Estimates, from a fitted model

Each compound, then its ML-estimated Young's modulus [GPa]
Hf₂V₂In₃N 180
Zr₄AlCo₃ 110
ZrRh₂ 230
Si₂Pd 130
Si₂CS 100
cubic Sm₂Ge₀.₈Zr₁.₂O₇ (space group No. 227) 230
Sn₀.₉Ti₁.₁O₄ 280
TiV₂O₇ 90